Approximate values: calculated results with some random noise added.

We report the approximate HSE06 hybrid DFT segregation energy (from the interior of Ge) for interstitial Cl at the GaAs/Ge(110) interface (impurity sheet density 1.46×10¹⁴ cm⁻²) as -0.4 eV.
If approximate r2SCAN meta-GGA is used for substitutional Be on the Ga or In site at the In$_{0.25}$Ga$_{0.75}$N/GaN(0001) heterointerface (impurity sheet density 0.95×10¹⁴ cm⁻²), the resulting segregation energy (from the interior of In0.25Ga0.75N) is 0.15 eV.
Using approximate HSE06 hybrid DFT, we find that the segregation energy (from the interior of In0.5Ga0.5As) for Si in place of Al, Ga or In at the interface of In0.5Al0.5As on In0.5Ga0.5As(001) (1.44×10¹⁴ per cm²) is -0.02 eV.
If you need the segregation energy (from the interior of Si) for the Cu interstitial at the interface between Ge and the Si(111) substrate (impurity sheet density 1.95×10¹⁴ cm⁻²) (remark: another sort of site lies lower), approximate HSE06 hybrid DFT gives about 0.05 eV.
Approximate r2SCAN meta-GGA puts the segregation energy (from the interior of GaAs) for C_As at the AlAs/GaAs(001) interface (impurity sheet density 1.56×10¹⁴ cm⁻²) at about -0.51 eV.
The entry for Sb in place of Ge or Si at the interface of Ge on Si(001) (1.69×10¹⁴ per cm²) records the approximate r2SCAN meta-GGA segregation energy (from the interior of Ge) as about -0.16 eV.
The approximate HSE06 hybrid DFT number for the segregation energy (from the interior of Ge) of interstitial Cl at the GaAs/Ge(001) interface (impurity sheet density 1.55×10¹⁴ cm⁻²) (remark: another sort of site lies lower) is -0.17 eV.
